* amorphous Al63Hf33Ge4 oxide: ML-r2SCAN+rVV10 (remark: a learned potential made the glass) density ρ 5.77 g cm⁻³